Estimates, from a fitted model

Columns: ML-estimated volume per atom [Å³]; ML-estimated indentation hardness [gigapascals]; ML-estimated heat conductivity [W/m·K]; ML-estimated Debye temperature [K]
ordered Al0.5Ga0.5Se, 24 1.45 7.3 217
Cu4La3Sn4, 23 3.84 11.5 282
KBa4Sn8H16O28F, 11.7 3.06 1.56 355
Be2Ag2Ge6O15, 12.6 8.5 2.28 424
K2Ge3PbO9, 14.7 4.34 2.37 357
Bi0.96Sb0.04H3C2N10, 12.5 1.79 1.86 252
Ge4Na2Rb4S11, 27 1.45 0.89 201
SrH2CO4, 10.8 1.99 1.47 386
BaCd2Ni2, 22 2.34 19.7 193
MnH8C6N4F6, 10.8 1.58 2.26 275
SrPrFe2O6, 11.8 8.4 5.5 466
F4PbC4O4, 12.9 1.71 1.24 223
Rb2GdO3, 20 2.12 2.55 255
PrBr6, 35 0.58 0.54 120
Li0.04Hf0.96N1.2, 11.6 23.0 6.4 441
Rb6Nb4S25, 26 1.40 1.03 201
Y6Li8O49, 12.0 2.40 1.91 388
GaH5In5Br3P, 22 1.46 1.31 180
Ti5.009Ge1.096Si1.644Al0.251 (P6_3/mcm, No. 193), 15.9 11.3 9.4 505
Eu2Co, 31 0.92 3.09 139
RbBa4H18SClO16, 11.9 0.95 0.94 299
ZnH6C2Te2O6 (Cc), 13.3 1.63 1.34 231
NaBGe2O6, 11.5 7.7 3.56 498
Ag3Ge5H4N7, 13.2 4.78 3.61 331
Y4In20Co11 (C2/m, No. 12), 19.1 4.36 9.7 283
PbH7Zr3ClO (P2_1/c, No. 14), 12.1 3.69 5.5 306
H7S7C6Cl3, 16.0 1.15 2.12 216
CeCo2Si, 16.3 7.3 14.5 295
Rb2YGaGe4O12, 15.4 6.0 2.02 395
Ba2Y5ClO9, 16.4 6.6 2.29 406
BaH7C3Se1.2S1.8N3O3, 13.6 1.41 1.18 229
B2Fe2Ho, 11.7 7.7 27.4 469